Surrogate-model predictions

The 0 state of interstitial W atoms in InP (zinc-blende) was studied in surrogate r2SCAN, where its activation energy for migration equals 1.08 eV.
Interstitially diffusing Zr, q = +2 in rhombohedral YOF was studied in estimated r2SCAN, where its migration barrier equals 1.76 eV.
The 0 state of Te_O bound to a nearest-neighbour O vacancy in Y2O3 (space group Ia-3) (bixbyite) was studied in ML-r2SCAN, where its migration barrier equals 2.65 eV.
Co in interstitial configuration, q = 0 in BN (space group P63/mmc) (hexagonal) was studied in ML-predicted r2SCAN, where its migration barrier equals 0.17 eV.